Estimates from a network trained on simulations for real and hypothetical materials (not simulated directly):

With ML-HSE06 + SOC, we obtain for GaAs/AlP0.3125Sb0.6875 on InAs(001) (remark: this method failed a lab check) a valence band discontinuity ΔEv (positive if higher in GaAs) of 0.3 eV.

Calculations on Zr2RuHfBi2 (space group I-42d) with ML-DFT (r2SCAN) yield an electron effective mass m* of 0.7 m_e.

Calculations on Bi and Tb on each other's sites in BiO2Tb2 (space group I4/mmm, tetragonal) (charge: 0) with ML-DFT (r2SCAN) yield an E_f (close antisite pair) of 8.2 eV.

Calculations on the BrClF8Rb2 (114) surface (space group Immm, orthorhombic) (from the bulk band edges) with ML-hybrid DFT (HSE06) yield an ionization potential (IP) of 8.3 eV.

Calculations on monolayer SnS2 on Al(100) with ML-r2SCAN+rVV10 yield an ideal work of separation (unrelaxed) of 7.5 J m-2.

With ML-r2SCAN+rVV10 with HSE06 band edges, we obtain for the Ag(111)–1L-GaSe interface (remark: this method failed a lab check) an n-type SBH of 0.6 eV.

With ML-r2SCAN+rVV10, we obtain for Cd2Cl2I2Te3 (space group P-3m1, trigonal) a shear modulus of 10 GPa.

Calculations on CO2Si2 (space group P1, triclinic) with ML-r2SCAN+rVV10 yield an E_form of -1.9 eV/atom.

With ML-r2SCAN+rVV10, we obtain for Al3Sc(111) on a Zr-terminated orthorhombic perovskite-structured CaZrO3(010) substrate (remark: this method failed a lab check) a work of separation of 1.3 J m-2.

With ML-DFT (r2SCAN), we obtain for Al4Ge2La3 (space group P-62m, hexagonal) a plasma frequency of 2.8 eV.

Calculations on the InGaP (18.75% In)/GaAsP (75% P) heterojunction, (001) orientation, at the in-plane lattice constant of GaAs with ML-HSE06 + SOC (remark: this method failed a lab check) yield a valence band discontinuity ΔEv (positive if higher in In0.1875Ga0.8125P) of -0.2 eV.

Calculations on a substitutional Si impurity at the Al site (Si_Al) in Al3B4O12Y (space group R32, rhombohedral) with ML-hybrid DFT (HSE06) (remark: further charges may be stable) yield a (+1/0) charge transition level above the VBM of 6.5 eV.

Calculations on Ba2Nb2O10RbTa (space group Cmcm, orthorhombic) with ML-hybrid DFT (HSE06) yield an estimated electronic band gap of 3.3 eV.

Calculations on the Cu2GeS3SeZn (010) surface (space group Cm, monoclinic) with ML-r2SCAN+rVV10 yield a surface energy of 0.7 J m-2.

Calculations on tantalum bismuth aluminum oxide glass (Bi/(Ta+Bi+Al) = 0.13, Al/(Ta+Bi+Al) = 0.11) with ML-r2SCAN+rVV10 (remark: a learned potential made the glass) yield a volumetric mass density of 7.4 g/cm³.

With ML-HSE06 + SOC, we obtain for the CdSTe (6.25% Te)/InAlAs (62.5% In) heterojunction, (001) orientation, at the in-plane lattice constant of InP (remark: this method failed a lab check) a conduction band discontinuity ΔEc (positive if higher in In0.625Al0.375As) of 0.3 eV.

With ML-r2SCAN+rVV10, we obtain for the CuGaMnTi (110) surface (space group F-43m, cubic) a work function Φ of 4.5 eV.

Calculations on AgMg(110) on a rutile-structured ZnF2(100) substrate with ML-r2SCAN+rVV10 with HSE06 band edges yield an n-type SBH of 0.7 eV.

Calculations on Ag3Fe3Mo4O24W2 (space group P-1, triclinic) with ML-DFT (r2SCAN) (remark: without LO-TO splitting) yield an ω_max(Γ) of 992 1/cm.

Calculations on a F-43m InAs(110)/Ia-3 Dy2O3(110) junction with ML-r2SCAN+rVV10 (remark: this method failed a lab check) yield a work of separation of 0.6 J m-2.

With ML-DFT (r2SCAN), we obtain for the MgY–a-ZrO2 interface (remark: a learned potential made the glass) a work of separation W_sep without relaxation of 3.5 J m-2.

Calculations on Co2PtY3 (space group P4/mmm, tetragonal) with ML-DFT (r2SCAN) yield an E_form of -0.5 eV/atom.

Calculations on K2O7TeW (space group P21/c, monoclinic) with ML-DFT (r2SCAN) yield a r2SCAN electronic dielectric constant of 3.3.

With ML-r2SCAN+rVV10, we obtain for the HgNa2SSnTe3 (010) surface (space group Cm, monoclinic) a surface energy of 0.4 J m-2.